Estimates, from a fitted model

Columns: ML-estimated bulk modulus B [GPa]; ML-estimated room-temperature thermal conductivity [W/m·K]
YNi2CO2: 160 13.1
dichromium carbide: 240 10.1
dioxygen monofluoride: 5.1 2.49
sodium manganese zinc fluoride (Na2MnZn2F8): 66 1.79
La2Si2Sn2O7F4: 76 2.00
Sn-Cu-Fe compound Sn16Cu57Fe27: 120 20.5
Nb3In0.539Te3.84S0.16 [P63/m]: 74 1.44
Al4Na4SiP4O20: 110 2.61
sodium indium nitride (Na3In2N3): 73 8.0
chromium aluminum niobium oxide (Cr0.98Al0.02NbO4): 180 3.49
As2Pd3S8: 18 3.81
Ti3Si0.55Ge0.45C2: 170 31.6
samarium osmium oxide (Sm2Os2O7): 190 3.58
GdRh2.4Pd0.6B0.35: 170 14.2
Be13Li: 100 103
calcium scandium germanide (CaSc2Ge2): 68 3.57
GeTe3: 24 1.12
Ni3N22H8: 32 5.5
iron cobalt nickel oxide (Fe3Co2NiO8): 180 6.2
praseodymium tungsten selenide (Pr2W2Se9) [P21/c]: 45 1.00
yttrium nickel oxide (YNiO): 140 11.5
CaCo2Bi2 [P-3m1]: 56 10.3
EuAsO3: 100 4.18
zirconium titanium ruthenium carbide (ZrTiRuC): 190 18.2